Estimates, from a fitted model

The room-temperature ML-estimated ionization energy of Br6H17N5SSn is 5.71 eV.